Estimates, from a fitted model

ML-estimated volume per atom [Å³]:
GdBr0.04I2.96 = 42
Te2WO7 [P21/c] = 14.6
Sr5In4Te4S7 = 29
ErH2BrS2 [Pnma, #62] = 19.8
InAuSe5 = 26
AsBrCa2O4 [Pbcm, #57] = 16.1
PH4IO4 = 13.5
SmMgNi4 = 14.7
LaW2 = 21
Ho(BH4)3 = 10.7
LiSc2Se3Cl = 23
Ca3RbOsO6 = 13.9
Li3H7Ru = 8.4
YCo3N = 12.4
H6AuO3SeClN2 = 12.1
Sn2As2O7 = 14.6